Estimates from a network trained on simulations (not calculations).

ML-r²SCAN run on Na4InSbO6 [C2] finished: formation enthalpy = -1.86 eV/atom